Estimates for ideal, clean interfaces

[ML-r2SCAN+rVV10] film of SmRh (111) on SiO₂ (101) [P4₁2₁2] (remark: this method failed a lab check: work of separation): W_sep = 3.04 J/m2
[ML-r2SCAN+rVV10] Fm-3m KCl(100) on Fm-3m LiF(100): W_sep = 0.26 J/m2
[ML-r2SCAN+rVV10] film of Sr₂Nb₅O₉ (001) on AgIn₅Se₈ (001) (remark: this method failed a lab check: work of separation): W_sep = 1.06 J/m2
[ML-r2SCAN+rVV10] Pna21 MgGeN2(010) on Pnma Sr2Si(001): W_sep = 1.08 J/m2
[ML-r2SCAN+rVV10] film of AlB₂ (101̄2) on InGaN₂ (100) [wurtzite (11-20)] (remark: this method failed a lab check: work of separation): W_sep = 1.93 J/m2
[ML-r2SCAN+rVV10] film of WP₂ (111) on BaNbO₃ (110): W_sep = 1.37 J/m2
[ML-r2SCAN+rVV10] Im-3m V(100) on Fddd TiSi2(010): W_sep = 3.92 J/m2
[ML-r2SCAN+rVV10] film of LaNi₂ (100) on TiGa₃ (112): W_sep = 2.99 J/m2
[ML-r2SCAN+rVV10] Im-3m Na(100) on P213 RuSi(100) (remark: this method failed a lab check: work of separation): W_sep = 1.46 J/m2
[ML-r2SCAN+rVV10] film of Pd₁₃Te₃ (111) on TaB (001): W_sep = 4.51 J/m2
[ML-r2SCAN+rVV10] film of Y₃Ge₄ (001) on hexagonal NbN (101̄1): W_sep = 3.1 J/m2
[ML-r2SCAN+rVV10] film of TiSi₂ (010) [Fddd] on PdHg (110): W_sep = 2.33 J/m2
[ML-r2SCAN+rVV10] film of Ba₃Nb₂O₈ (0001) on PbSe (100): W_sep = 0.42 J/m2
[ML-r2SCAN+rVV10] Al (001) coating on AlF₃ (101̄0) (remark: this method failed a lab check: a work of adhesion's change between two substrates): W_sep = 0.27 J/m2
[ML-r2SCAN+rVV10] film of Sb₂S₃ (100) on LaN (100): W_sep = 0.67 J/m2
[ML-r2SCAN+rVV10] film of Zr₃Ge (100) on SiO₂ (001) [I4̄2d] (remark: this method failed a lab check: work of separation): W_sep = 2.76 J/m2